Neural-network predictions for materials that may not exist (not first-principles results):

1. trirutile LiTaWO6: ML-DFT (r2SCAN) predicted E_g (direct) 3.07 eV
2. CaAlGeN3 (No. 4): ML-hybrid DFT (HSE06) predicted E_g (direct) 4.56 eV
3. Li3NbSe4 (No. 31): ML-r2SCAN+rVV10 predicted E_g (direct) 2.41 eV
4. RaPH (No. 160): ML-hybrid DFT (HSE06) predicted E_g (direct) 1.89 eV
5. ordered LaI0.5Br0.5Cl (No. 31): ML-r2SCAN+U+rVV10 predicted E_g (direct) 0.78 eV
6. CdAl4Sb4S (R3m): ML-DFT (r2SCAN) predicted E_g (direct) 1.07 eV
7. Ba3H32C24O21 (No. 67): ML-hybrid DFT (HSE06) predicted E_g (direct) 4.94 eV
8. LuY15Mo16O48 (C2/m): ML-r2SCAN+U predicted E_g (direct) 2.81 eV